README: all listed values are machine-learned estimates of what the stated method would give and should not be cited as calculations or measurements. Some random noise has been added.

For a complex of one vacancy and two B and one Sn on adjoining lattice sites in germanium (remark: all defects neutral), estimated HSE06 gives the cumulative binding energy as about 1.1 eV.
If you need the pair binding energy (neutral charge states, negative if unbound) for a defect pair in Ge (Fd-3m) with H at an interstitial site next to Bi at a site normally held by Ge, estimated HSE06 gives about 0.4 eV.
For a system consisting of the dopant-decorated vacancy MgP3V in Ge, the estimated HSE06 total binding energy (fully separated minus clustered, neutral charge states throughout) is 6.4 eV.
For Pt at an interstitial site attached to a monovacancy with two Sn substituted in its first shell in silicon (remark: all defects neutral), the estimated HSE06 stepwise interstitial binding energy is about 3.65 eV.
Note that the estimated HSE06 defect-defect binding energy for the nearest-neighbour configuration of a single Na interstitial and Al on the Si sublattice in silicon (remark: all defects neutral) is 1.8 eV.
Method: estimated HSE06; property: pair binding energy (neutral charge states, negative if unbound); structure: Br on the Ge sublattice adjacent to B on the Ge sublattice in SiGe; value: about 1.7 eV.
In estimated HSE06, the neutral-pair binding energy (positive when the pair is more stable than its separate neutral parts) associated with substitutional Sb on the Ge site as a nearest neighbour of Co at an interstitial site in SiGe (F-43m) is 0.5 eV.
What does estimated HSE06 give for the defect-pair binding energy (all species neutral, positive for attraction) of a pair of adjacent defects in germanium comprising Ga substituting for Ge and Zr on a host lattice site? -0.5 eV.
Result for interstitial Ta added to a single GaV defect in silicon, estimated HSE06 level, trapping energy (energy released when the neutral cluster binds one more neutral interstitial): about 3.31 eV.
In the case of a vacancy decorated with one As and one Mg on adjacent substitutional sites in germanium, the total binding energy (energy released on assembling the neutral cluster from isolated neutral defects) from estimated HSE06 is 3.2 eV.
For SiGe, ordered as zinc blende (the real alloy is random) with B substituting for Ge sitting right next to an extra W atom between lattice sites, the pair binding energy (neutral charge states, negative if unbound) expected from estimated HSE06 is about 1.00 eV.
We report the estimated HSE06 association energy (energy released on pairing, with all species neutral) for C substituting for Ge adjacent to the Zn_Ge substitutional defect in SiGe (F-43m) as 0.3 eV.
System: a vacancy with one S and two C on neighbouring lattice sites in germanium; functional: estimated HSE06; cluster binding energy (isolated neutral vacancy and dopants minus the neutral cluster): about 2.4 eV.
Q: What is the estimated HSE06 defect binding energy (pair and separate parts all uncharged, positive means bound) for Li at an interstitial site immediately neighbouring substitutional Zn on the Si site in SiGe (F-43m)? A: 1.74 eV.
This section concerns interstitial Pt added to a dopant-vacancy complex of composition InV in Ge, whose interstitial binding energy (relative to the existing neutral cluster and a distant neutral interstitial, positive if bound) in estimated HSE06 is 3.02 eV.
Based on estimated HSE06, the pair binding energy for In at a site normally held by Ge immediately neighbouring one La atom in place of a host Ge atom in Ge (remark: all defects neutral) is estimated at about 0.42 eV.
We report the estimated HSE06 pair stabilization energy (energy saved by combining two neutral defects into a neutral complex) for the H_i defect and Te at a site normally held by Si side by side in silicon as about 0.3 eV.
Our estimated HSE06 estimate of the pair dissociation energy (energy needed to split the neutral pair into isolated neutral defects) for Ta at a site normally held by Si directly beside a single Cu interstitial in silicon is 2.2 eV.
